Surrogate-model predictions

Within ML-predicted r2SCAN+rVV10, cubic MgAu(100)/cubic HoTe(100) is found to have a work of separation of 1.43 J/m².
cubic CuI(110)/cubic LiAlSi(110) was studied in ML-predicted r2SCAN+rVV10, where its work of separation equals 1.14 J/m².
Within ML-predicted r2SCAN+rVV10, Pm-3m LiTl(100) on R-3c Al2O3(0001) (remark: this method failed a lab check: work of separation) is found to have a work of separation of 1.98 J/m².
cubic MgAg(110)/rhombohedral Ni3C(11-23) was studied in ML-predicted r2SCAN+rVV10, where its work of separation equals 2.94 J/m².